Within ML-r²SCAN with hybrid band edges, a-Ta0.6Ga0.4O2.1 deposited on 4H-SiC (remark: a learned potential made the glass; this method failed a lab check) is found to have a ΔE_c (Ta0.6Ga0.4O2.1 relative to 4H-SiC) of 0.49 eV.

Within ML-DFT-r2SCAN, a dilute Ca solute in Au is found to have an enthalpy of dissolution of the solute from its elemental form of -2.10 eV.

Within ML-r²SCAN+rVV10, the (001) face of monoclinic CsNaZnBr4 (space group P2_1/m) is found to have an E_vac − E_VBM of 6.03 eV.

NaTaO3/BaSnO3, pseudomorphic on KTaO3(001) was studied in an ML model of a dielectric-dependent hybrid+SOC (remark: this method failed a lab check), where its ΔE_v (NaTaO3 relative to BaSnO3) equals 0.36 eV.

Within ML-DFT-r2SCAN, the (001) surface of LaAsP4 (space group P21/m) is found to have an E_vac − E_VBM of 4.30 eV.

Within ML-DFT-r2SCAN, MgSiAs2 (space group R3m) (remark: without LO-TO splitting) is found to have a highest optical phonon frequency at Γ of 415 cm-1.

I41/a CaMoO4(001) on Pnnm CrB4(101) was studied in ML-r²SCAN+rVV10 (remark: this method failed a lab check), where its work of separation equals 1.24 J m⁻².

Within ML-DFT-r2SCAN, TaB on GaP(001) is found to have an interface energy per unit area of 1.75 J m⁻².

Within ML-DFT-r2SCAN, orthorhombic Ni5Ga2F (space group Pbam) is found to have a modulus of rigidity (G) of 66 GPa.

MgSe0.4375S0.5625/AlAs, pseudomorphic on InP(001) was studied in ML-HSE06+SOC (remark: this method failed a lab check), where its ΔE_v (MgS0.5625Se0.4375 relative to AlAs) equals -1.77 eV.

Within ML-DFT-r2SCAN, a film of ZrCu5 on β-Ga2O3(100) is found to have an interface energy per unit area of -1.15 J m⁻².

Within ML-r²SCAN+U, tetragonal Sr2MnO4 (space group I4/mmm) (T = 300 K) is found to have a k_L (no isotope scattering) of 10.2 W/m·K.

Within ML-DFT-HSE06, cubic LiCaF3 (space group Pm-3m) is found to have an ε_∞ of 2.12.

YNi5Al2 (space group Pbam) was studied in ML-DFT-r2SCAN, where its estimated energy band gap equals 0.00 eV.

Within ML-DFT-r2SCAN, orthorhombic DyFeS3 (space group Pnma) is found to have a bulk elastic modulus of 87 GPa.

Within ML-G0W0 with spin-orbit coupling, ScAgTe2 (space group P-421m) is found to have an estimated energy band gap of 1.03 eV.